Surrogate-model predictions

We ran ML-HSE06 on a complex of Zr replacing a Hf atom and interstitial Na in monoclinic HfO2 (remark: shallow levels aren't counted) and found that its distance of the +1/0 level below the conduction band is 0.47 eV.